Estimated by a model fitted to DFT

NiGe(001) [Pnma] deposited on NbAs(103) [I4_1md] by ML-r2SCAN+rVV10 => work of separation 2.2 J/m²
PdGe(111) [Pnma] deposited on Ti3B4(001) [Immm] by ML-r2SCAN+rVV10 => work of separation 3.26 J/m²
CoPt(001) [P4/mmm] deposited on TlBiTe2(01-12) [R-3m] by ML-r2SCAN+rVV10 (remark: this method failed a lab check: work of separation) => work of separation 2.22 J/m²
Pm-3m PrCd(100) on Fm-3m Au(100) by ML-r2SCAN+rVV10 => work of separation 3.02 J/m²
Ti2O(01-11) [P-3m1] deposited on Pd(100) [Fm-3m] by ML-r2SCAN+rVV10 => work of separation 4.5 J/m²
Dy(10-11) [P6_3/mmc] deposited on CaTe(100) [Fm-3m] by ML-r2SCAN+rVV10 (remark: this method failed a lab check: work of separation) => work of separation 0.93 J/m²
TiB2(10-11) [P6/mmm] deposited on SrMg2Bi2(0001) [P-3m1] by ML-r2SCAN+rVV10 (remark: this method failed a lab check: work of separation) => work of separation 1.49 J/m²
Cu6Sn5(001) [C2/c] deposited on MnGa(001) [P4/mmm] by ML-r2SCAN+rVV10 => work of separation 2.79 J/m²